Estimates, from a fitted model

Columns: ML-estimated volume per atom [Å³]; ML-estimated bulk modulus [GPa]; ML-estimated melting point [kelvins]; ML-estimated thermal conductivity λ [W m⁻¹ K⁻¹]; ML-estimated shear modulus [GPa]
NaGd₀.₈Eu₀.₁₈Er₀.₀₁₈Y₀.₀₀₂F₄: 13.3 70 1199 3.04 31.1
Cs₆ZnS₄: 37 18.0 990 0.59 7.5
CuMnCCl₄O: 22 18.2 561 1.10 8.1
Na₅Y₀.₉₅Tb₀.₀₅C₄O₁₂: 12.3 46.1 1054 1.52 22.8
CsErMgTe₃: 36 20.2 1430 0.81 12.4
Br₂C₄Cl₄Se: 24 9.0 359 1.21 4.27
KFeCuTa2O8: 12.4 122 1648 2.64 60
YAl2.85Ga0.15: 19.6 78 1494 27.9 49.2
SrN₂H₁₂C₅Cl₂O₁₁: 10.7 20.5 549 1.63 10.5
CsSbHF3: 20 14.1 485 0.66 6.7
NaC2O2Br2H4I: 17.6 10.8 476 0.96 5.7
Cu₃H₁₀Se₃N₇O₁₆: 11.2 21.0 498 1.53 11.6
Na₁₅As₄S₁₆Cl₃: 23 23.9 848 0.96 10.8
Ba₃V₄S₁₃: 23 30.8 1337 1.17 14.4
MgGaBiO₄: 13.1 92 1473 2.92 49.2
I4₁/amd TbCoC₃O₃: 14.5 76 1390 5.01 29.5
CoMoH8Hg2N2O4: 11.0 30.8 633 1.16 14.2
Fe(IO₃)₂: 14.5 41.5 821 2.30 22.7
V₆Si₂Fe: 13.1 190 1980 10.8 104
DyP₂: 19.8 86 1773 2.96 55
HAsTeO₅: 12.6 41.4 799 1.77 25.6
LaPdSn₂: 24 80 1502 16.0 30.5
Zn₀.₃Au₂.₇Sn₂S₂: 22 55 844 5.1 15.6
AgNd2Si2Ge4: 20 85 1269 13.6 46.6